ML-r²SCAN gives amorphous aluminum lanthanum silicon oxide (La/(Al+La+Si) = 0.33, Si/(Al+La+Si) = 0.23) (remark: a learned potential made the glass) a formation energy of -3.3 eV/atom.